A fitted model's guesses for known or invented materials.

LiPSe₃ in C2/m, no. 12 | ML-r2SCAN+rVV10 and r2SCAN | hole polaron mass: 1.05 m_e